Predictions of a model fitted to DFT

We ran ML-r²SCAN on GdGe17Si6O47F in P1 and found that its net magnetic moment μ is 0.106 μ_B/atom.
We ran ML-r²SCAN on CsBe2PH2 in Cmcm and found that its cohesion energy is 3.12 eV atom⁻¹.
When intermetallic Ti4Ni3Zn2 in C2/m is calculated with ML-r²SCAN, the ν is 0.357.
When YNiAl5 in P4/mmm is calculated with ML-r²SCAN, the Im ε_inter at ħω = 1.5 eV is 19.3.
When Mg4Br4ClF3 in Pm is calculated with ML-r²SCAN+rVV10 shifted to the HSE06 gap, the predicted blueshift of the absorption onset from the bandgap is 0.164 eV.
When Zn3Fe2NiPt6 in R3m is calculated with ML-r²SCAN, the total solar absorptance of an opaque surface is 35.2 %.
We ran ML-r²SCAN on intermetallic Mg3Ag4Ga4 in Cm and found that its DOS at the Fermi level is 0.280 per eV per atom.
When Tl4Pa3NbO12 (thallium protactinium niobium oxide) in Im-3m is calculated with ML-r²SCAN, the energy offset of the second conduction band from the first is 0.01 eV.